# Output of a DFT surrogate for real and hypothetical materials (not first-principles results)

NaLi<sub>2</sub>PSe<sub>4</sub> (space group Pmn2<sub>1</sub>), neutral Va<sub>Se</sub>, Se-rich limit | ML-r2SCAN | energy of formation 1.26 eV
Y2LaMg (space group P21/m), (10-1) surface | an ML model of the study of adsorption in HSE06 (starting from r²SCAN's structures) | HSE06 ΔE<sub>ads</sub>(H) -1.00 eV